Surrogate-model predictions

According to ML-HSE06, the Fe_In-P_In complex in bixbyite In2O3 [Ia-3] (remark: shallow levels aren't counted) has an energy of the +2/+1 transition above the valence band top of 1.69 eV.

According to surrogate HSE06, interstitially diffusing Co [0] in LiTaO3 [R3c] (rhombohedral) has a diffusion barrier of 0.96 eV.

At the surrogate HSE06 level, Ga on the As sublattice immediately neighbouring interstitial F in zinc-blende GaAs shows a binding energy (positive if they attract) (Ga_As(-1) + F_i(-1) → Ga_As–F_i(-2)) of 0.1 eV.

At the ML-estimated HSE06 level, a complex of an yttrium atom occupying a titanium site and a Li_i interstitial in rutile TiO2 shows an energy lowering upon pairing, Y_Ti(+1) + Li_i(+1) → Y_Ti–Li_i(+2) of 0.05 eV.

According to ML-predicted HSE06, F at an interstitial site in the first coordination shell of interstitial Be in wurtzite GaN has a binding energy for E_F pinned at mid-gap of 1.62 eV.

At the ML-HSE06 level, the H interstitial next to substitutional C on the Hf site in polar orthorhombic HfO2 (remark: shallow levels aren't counted) shows a -1/-3 level, VBM-referenced of 4.67 eV.

At the ML-predicted r2SCAN level, interstitial In in charge state +3 in ZnTe [F-43m] (zinc-blende) shows an energy barrier for diffusion (excluding formation) of 1.17 eV.

At the surrogate HSE06 level, a complex of a Ni atom occupying a Sn site and interstitial Li in rutile SnO2 shows a binding energy with the Fermi level at the valence band's top of 0.04 eV.

At the ML-r2SCAN level, Fe on interstitial sites in charge state +3 in Si (diamond-cubic) shows a migration barrier of 0.92 eV.

At the ML-HSE06 level, the nearest-neighbour pair of one Fe atom in an interstitial position and the O vacancy in rock-salt MgO shows a E_B (neutral) of 0.94 eV.

According to ML-HSE06, a single Al atom replacing Si as a nearest neighbour of Na at a site normally held by Si in β-Si3N4 has a fixed-charge binding energy for Al_Si(0) + Na_Si(+1) → Al_Si–Na_Si(+1) of 0.76 eV.

At the surrogate HSE06 level, the B_Ge-Mg_Ge complex in quartz-type GeO2 shows a binding energy of the complex formed via B_Ge(0) + Mg_Ge(0) → B_Ge–Mg_Ge(0) of 1.61 eV.

According to ML-predicted HSE06, a nearest-neighbor pair of a vacancy on the O site and S in place of one O atom in HfZrO4 [Pc] (an ordered alloy) has a binding energy (positive if they attract) (S_O(0) + v_O(0) → S_O–v_O(0)) of 0.34 eV.

At the surrogate HSE06 level, the 1NN complex of one Ca atom in place of a host Sc atom with substitutional Ti on the Sc site in bixbyite Sc2O3 shows a binding energy (positive if they attract) (Fermi level at mid-gap) of 0.41 eV.

At the ML-estimated r2SCAN level, migration of interstitial copper in SiC [P63mc] (4H, charge +2) shows an energy barrier for diffusion (excluding formation) of 1.78 eV.

According to estimated HSE06, Sn occupying one Al site directly beside the Ca_Al substitutional defect in w-AlN (remark: shallow levels aren't counted) has a transition level above valence band (+2/+1) of 0.11 eV.

At the ML-HSE06 level, W at a site normally held by Zr adjacent to substitutional Ba on the Zr site in monoclinic ZrO2 [P21/c] shows an energy released by the reaction Ba_Zr(0) + W_Zr(+2) → Ba_Zr–W_Zr(+2) of 0.26 eV.

According to surrogate HSE06, Mg on Al's site next to interstitial Fe in alpha-Al2O3 [R-3c] (remark: shallow levels aren't counted) has a +1/0 ionization level above the VBM of 3.6 eV.

According to ML-HSE06, the 1NN complex of O at an interstitial site with substitutional Be on the In site in CuAu-I ordered InGaAs2 [P-4m2] (an ordered alloy) has a binding energy for Be_In(-1) + O_i(0) → Be_In–O_i(-1) of 0.45 eV.

According to ML-predicted HSE06, substitutional Be on the Ga site as a nearest neighbour of a vacancy on the In sublattice in InGaZnO4 [P2/m] (an ordered alloy) has an association energy for Be_Ga(-1) + v_In(-2) → Be_Ga–v_In(-3) of -0.25 eV.

According to surrogate HSE06, In on La's site next to a vacancy of La in hexagonal La2O3 [P-3m1] has a binding energy of the pair in charge state -3 of 0.21 eV.

According to ML-predicted r2SCAN, interstitial Pd diffusion in SnO [P4/nmm] (tetragonal, charge 0) has a long-range migration barrier of 0.63 eV.

At the surrogate HSE06 level, the nearest-neighbour configuration of I substituting for O and Al occupying one Si site in alpha-quartz SiO2 [P3221] shows a E_B (neutral) of 6.49 eV.

At the surrogate HSE06 level, the Li_Mo-N_S pair in 2H-MoS2 [P63/mmc] shows a binding energy, neutral complex from neutral partners of 0.74 eV.